Predictions of a model fitted to DFT for possibly hypothetical materials (not calculations):

formula & symmetry & theory & remark & result \\
\hline
PbTiO3/Sr0.5Ca0.5SnO3 on SrTiO3(001) & - & an ML model of a dielectric-dependent hybrid with spin–orbit coupling & this method failed a lab check & conduction-band offset (Sr$_{0.5}$Ca$_{0.5}$SnO$_{3}$ minus PbTiO$_{3}$) 0.72 eV \\
amorphous 61SiO$_{2}$–22PbO–17ZrO$_{2}$ (mol%) & - & ML-r2SCAN+rVV10 & a learned potential made the glass & E-modulus 56 GPa \\
LiReO$_{2}$F$_{4}$ homobilayer & - & ML-r2SCAN+rVV10 & this method failed a lab check & interlayer separation energy 0.296 J/m^2 \\
Mg28Ag7Ru3Rh & I422 & ML-r²SCAN & - & G 30.2 GPa \\
VPd$_{6}$Zn & #123 & ML-r²SCAN & - & G 63 GPa \\
WCr$_{4}$(210) & #87 & an ML model of the study of adsorption in HSE06 (starting from r2SCAN's structures) & - & DFT-HSE06 adsorption energy of atomic oxygen -2.04 eV \\
a-Mg$_{0.6}$Zr$_{0.4}$O$_{1.4}$ in contact with Ge$_{7}$Sn & - & ML-r2SCAN with hybrid band edges & a learned potential made the glass; this method failed a lab check & conduction-band offset (Mg$_{0.6}$Zr$_{0.4}$O$_{1.4}$ minus Ge$_{7}$Sn) 3.07 eV \\
Ni2Fe3In(PO4)6 & R3 & ML-r2SCAN+U & - & ħω_p 0.62 eV \\